Machine-learning estimates, not calculations

Compound & Theory & Remark & Work of separation [J/m²] \\
\hline
cubic ThN(100)/cubic ScPt$_{3}$(100) junction & surrogate r²SCAN+rVV10 & - & 3.77 \\
trigonal MgCl$_{2}$(0001)/zircon-type CaCrO$_{4}$(100) junction & surrogate r²SCAN+rVV10 & - & 0.24 \\
cubic SrTl(110)/cubic YPt$_{3}$(100) junction & surrogate r²SCAN+rVV10 & - & 3.15 \\
cubic YPd$_{3}$(100)/C40 TaGe$_{2}$(10$\bar{1}$0) junction & surrogate r²SCAN+rVV10 & - & 3.26 \\
Fm-3m NaCl(110) on I4/mmm Ba2ZrO4(001) & surrogate r²SCAN+rVV10 & - & 0.52 \\
P63/mmc Lu(10-10) on Fm-3m BaSe(100) & surrogate r²SCAN+rVV10 & this method failed a lab check: work of separation & 0.9 \\
cubic LaMg$_{2}$(110)/bcc Cr(100) junction & surrogate r²SCAN+rVV10 & - & 2.15 \\
Pm-3n W(100) on P6/mmm ZrB2(11-20) & surrogate r²SCAN+rVV10 & - & 5.12 \\